Machine-learning estimates, not calculations

## 4H-silicon carbide, I_C–Cr_i
ML-predicted HSE results
Eb (> 0 is attractive) for p-type limit, EF = Ev: -2.04 eV

## HfO2 in Pca21, P on O's site next to interstitial Co
estimated HSE results
Eb (> 0 is attractive) for neutral pair from neutral constituents: 2.71 eV

## diamond cubic silicon, H_i–Li_i
estimated HSE results
remark: shallow levels aren't counted
(2+/0) thermodynamic transition level above the valence band edge: 0.09 eV

## hexagonal germanium dioxide, Be_Ge–Si_O
ML-HSE results
remark: shallow levels aren't counted
(2+/0) thermodynamic transition level above the valence band edge: 2.94 eV

## alpha-Al2O3 in R-3c, Ca on Al's site next to interstitial vanadium (V, which isn't a vacancy)
estimated HSE results
Eb (> 0 is attractive) for Ca_Al[1-] + vanadium_i[1+] ⇌ (Ca_Al–vanadium_i)[0]: 0.76 eV

## zircon-type ZrSiO4, Vac_Si–Mn_i
estimated HSE results
remark: shallow levels aren't counted
(1-/2-) thermodynamic transition level above the valence band edge: 3.54 eV

## w-aluminum nitride, Si_N–Li_i
estimated HSE results
Eb (> 0 is attractive) for EF = Ev + Eg/2: 1.05 eV

## hexagonal gallium nitride, Sb_Ga–Si_Ga
ML-predicted HSE results
remark: shallow levels aren't counted
(2+/1+) thermodynamic transition level above the valence band edge: 2.98 eV

## MgO in Fm-3m, N migration by the interstitial mechanism, rock-salt, charge 0
ML-r²SCAN results
migration barrier: 1.45 eV

## ordered Hf0.5Zr0.5O2 in Pc, No. 7, Cd_Hf–Vac_O, long-range-ordered alloy
ML-HSE results
Eb (> 0 is attractive) for n-type limit, EF = Ec: 0.76 eV

## ZrO2 in P42/nmc, Ga migration by the interstitial mechanism, tetragonal, charge -1
estimated HSE results
migration barrier: 1.22 eV

## β-gallium oxide in C2/m, No. 12, complex formed by a Ga vacancy defect and the vanadium interstitial
estimated HSE results
Eb (> 0 is attractive) for Vac_Ga[1-] + vanadium_i[3+] ⇌ (Vac_Ga–vanadium_i)[2+]: 4.22 eV

## yttrium oxyfluoride in R-3m, No. 166, P_i diffusion, rhombohedral, q=+1
ML-r²SCAN results
migration barrier: 1.21 eV

## zinc-blende GaAs in F-43m, Cl on As's site next to a vacancy of Ga
surrogate HSE results
Eb (> 0 is attractive) for Cl_As[2+] + Vac_Ga[2-] ⇌ (Cl_As–Vac_Ga)[0]: 2.27 eV

## gallium antimonide in F-43m, No. 216, Ta_i diffusion, zinc-blende, q=+3
ML-estimated r²SCAN results
migration barrier: 1.52 eV